Estimates for ideal, clean interfaces

formula & method & remark & work of separation (WoS) [J m-2] \\
\hline
Ir$_3$Si(001)/V$_3$Si(100) junction & estimated r²SCAN+rVV10 & - & 5.8 \\
Rh$_2$P(100)/Sc$_5$Si$_3$(10$\bar{1}$0) junction & estimated r²SCAN+rVV10 & - & 4.8 \\
Nb$_3$Se$_4$(10$\bar{1}$0)/TmN(100) junction & estimated r²SCAN+rVV10 & this method failed a lab check: work of separation & 1.7 \\
YZn(100)/Ca$_2$SiO$_4$(100) junction & estimated r²SCAN+rVV10 & this method failed a lab check: work of separation & 1 \\
LiPd(10$\bar{1}$0)/TiSi(110) junction & estimated r²SCAN+rVV10 & - & 3 \\
CuTe(001)/LiF(100) junction & estimated r²SCAN+rVV10 & this method failed a lab check: work of separation & 0.2 \\
ZrTe(10$\bar{1}$0)/Bi$_2$Te$_3$(0001) junction & estimated r²SCAN+rVV10 & this method failed a lab check: work of separation & 0.3 \\
Fm-3m Rb2S(111) on R-3m MgB9N(0001) & estimated r²SCAN+rVV10 & - & 0.9 \\
P6/mmm LaCu2(10-11) on Fm-3m PtIn2(111) & estimated r²SCAN+rVV10 & - & 2 \\
Nb$_3$Au(100)/CaWO$_4$(001) junction & estimated r²SCAN+rVV10 & this method failed a lab check: work of separation & 1.8 \\
RuO$_2$(100)/Ga$_2$Se$_3$(010) junction & estimated r²SCAN+rVV10 & this method failed a lab check: work of separation & 0.7 \\
P63/mmc PdTe(0001) on P-3m1 SrZn2P2(0001) & estimated r²SCAN+rVV10 & this method failed a lab check: work of separation & 1.8 \\
CsCl(110)/CsCuO(110) junction & estimated r²SCAN+rVV10 & - & 0.3 \\
Cmcm FeAl6(111) on P-3m1 ZrTe2(0001) & estimated r²SCAN+rVV10 & - & 0.6 \\
R-3m Bi4Se3(0001) on Ccce AuSn4(001) & estimated r²SCAN+rVV10 & - & 0.5 \\
cubic GeTe(100)/BiPO$_4$(10$\bar{1}$0) junction & estimated r²SCAN+rVV10 & - & 0.4 \\
Fm-3m ZrB12(100) on Cmcm InPO4(011) & estimated r²SCAN+rVV10 & this method failed a lab check: work of separation & 2.1 \\
PrCd(110)/Sr$_2$Ru$_3$O$_{10}$(100) junction & estimated r²SCAN+rVV10 & - & 3.8 \\
BaNbO$_3$(111)/V$_3$B$_4$(001) junction & estimated r²SCAN+rVV10 & - & 2.5 \\
ThN(100)/NbRu(110) junction & estimated r²SCAN+rVV10 & - & 2.6 \\
NdZn(100)/SrRuO$_3$(010) junction & estimated r²SCAN+rVV10 & - & 4.8 \\
Be(0001)/InP(111)B junction & estimated r²SCAN+rVV10 & this method failed a lab check: work of separation & 1.6 \\
ScPt(111)/Cu$_2$GeTe$_3$(101) junction & estimated r²SCAN+rVV10 & - & 2.1 \\
P-3m1 Ag2F(10-10) on P4/nmm LaOBr(001) & estimated r²SCAN+rVV10 & this method failed a lab check: work of separation & 0.6 \\